A fitted model's guesses for materials that may not exist (not simulated directly)

1. interface of GaAs with GaAsP (P fraction 0.0625) on InP(001): ML-HSE06 with spin–orbit coupling estimated first layer's gap 0.67 eV
2. LiTlHAsO3 (P-1): ML-r2SCAN+rVV10 cohesive energy with spin-orbit coupling 3.81 eV/atom